{"compound": "Ba3ZrTa4O15", "space_group": "P4/mbm", "method": "ML-r²SCANh", "predicted band gap [eV]": 3.71}
{"compound": "La5Si3 on an AlN(000-1) substrate", "method": "ML-r²SCAN with HSE06 band edges", "remark": "this method failed a lab check", "electron barrier [eV]": 2.76}
{"compound": "KP2IO8", "space_group": "C2/m", "method": "ML-r2SCAN", "hole mass [m_e]": 3.19}
{"compound": "Li7Dy11Y5IrO30", "space_group": "C2/c", "system": "Li migration by the vacancy mechanism, charge: 3, path: the easiest", "method": "ML-r²SCAN on a learned potential's paths", "migration barrier [eV]": 1.10}
{"compound": "SrInSnBi", "space_group": "Pmmm", "system": "(112) surface", "method": "ML-r²SCAN+rVV10", "work function [eV]": 3.53}
{"compound": "W2B on CdS(0001)", "method": "ML-r²SCAN with HSE06 band edges", "remark": "this method failed a lab check", "electron barrier [eV]": -0.14}
{"compound": "Cs4Ca2V4Te7S7", "space_group": "R32", "method": "ML-HSE06", "electronic permittivity": 5.10}
{"compound": "film of crystalline W3TiC4 on amorphous Al2O3", "method": "ML-r2SCAN", "remark": "a learned potential made the glass; this method failed a lab check", "effective work function [eV]": 4.18}
{"compound": "monolayer MoTe2 on a PdBi2 electrode", "method": "ML-r²SCAN+rVV10 with HSE06 band edges", "remark": "this method failed a lab check", "electron barrier [eV]": 0.37}
{"compound": "Y4IrTe3", "space_group": "P2/c", "method": "ML-r²SCAN+rVV10", "plasma frequency [eV]": 1.65}
{"compound": "SrSnO3–SrxPb1−xTiO3 (x = 0.5) heterointerface, (001) orientation, at the in-plane lattice constant of BiAl0.75Sc0.25O3", "method": "an ML model of a dielectric-dependent hybrid+SOC", "remark": "this method failed a lab check", "hole barrier from the first layer into the second [eV]": -1.97}
{"compound": "K3NaPt2Rh6Se12", "space_group": "C2/m", "system": "Se_i diffusion, path: the easiest", "method": "ML-HSE06 on a learned potential's paths", "migration barrier [eV]": 0.67}
{"compound": "Sr2MgGeN", "space_group": "P4/mmm", "method": "ML-r2SCAN", "predicted band gap [eV]": 0.00}
{"compound": "LaCrPoS6", "space_group": "P-31c", "method": "ML-r2SCAN", "hole mass [m_e]": 2.03}
{"compound": "GaAs0.5625Sb0.4375/In0.8125Al0.1875As on In0.49Ga0.51As(001)", "method": "ML-HSE06+SOC", "remark": "this method failed a lab check", "hole barrier from the first layer into the second [eV]": 0.35}
{"compound": "BaScAuTe3", "space_group": "Pnma", "method": "ML-r²SCAN+rVV10", "hole mass [m_e]": 0.41}
{"compound": "Ca2Mg3F10", "space_group": "C2/m", "system": "fluorine monovacancy (VF)", "method": "ML-HSE06", "remark": "further charges may be stable", "transition level above valence band (+1/0) [eV]": 7.57}
{"compound": "VRh2Be", "space_group": "Fm-3m", "method": "ML-r2SCAN", "predicted band gap [eV]": 0.00}
{"compound": "Rh2Pt2O7", "space_group": "Fd-3m", "system": "at 300 K", "method": "ML-r²SCAN+U", "isotopically pure lattice thermal conductivity [W/(m K)]": 43}
{"compound": "Cs2RbSrF6", "space_group": "Fm-3m", "method": "ML-HSE06", "predicted band gap [eV]": 0.00}
{"compound": "HgH4SeO6", "space_group": "Amm2", "method": "ML-r²SCAN+rVV10", "hole mass [m_e]": 3.06}
{"compound": "Cu4Al7TiS16", "space_group": "R-3m", "method": "ML-HSE06", "predicted band gap [eV]": 0.00}
{"compound": "Ca3Mg11(121)", "space_group": "Immm", "method": "ML-r2SCAN", "work function [eV]": 3.41}
{"compound": "bilayer of TiNbS4", "method": "ML-r²SCAN+rVV10", "remark": "this method failed a lab check", "work of separation [J/m²]": 0.349}
{"compound": "Ta2ZrBi", "space_group": "P4/nmm", "method": "ML-r2SCAN", "predicted band gap [eV]": 0.00}
{"compound": "Ag2ThO3", "space_group": "P212121", "method": "ML-r2SCAN", "static dielectric constant": 15.6}
{"compound": "amorphous PScO4 on an InGaAs2 substrate", "method": "ML-r²SCAN with hybrid band edges", "remark": "a learned potential made the glass; this method failed a lab check", "electron barrier [eV]": 4.05}
{"compound": "non-crystalline Al12Zr12Bi7.5Y6O62.4", "method": "ML-r²SCAN+rVV10", "remark": "a learned potential made the glass", "Young's modulus [GPa]": 107}
{"compound": "RaPtBi", "space_group": "P-6m2", "method": "ML-r2SCAN", "phonon-limited resistivity at 300 K [μΩ cm]": 56}
{"compound": "BiAlxSc1−xO3 (x = 0.75)–NaNbO3 heterointerface, (001) orientation, at the in-plane lattice constant of KNbO3", "method": "an ML model of a dielectric-dependent hybrid+SOC", "remark": "this method failed a lab check", "hole barrier from the first layer into the second [eV]": 0.46}
{"compound": "BaTa2N4", "space_group": "P21", "method": "ML-HSE06", "predicted band gap [eV]": 3.61}
{"compound": "Gd3Th2Ta9WO25", "space_group": "P3", "method": "ML-r2SCAN", "predicted band gap [eV]": 1.01}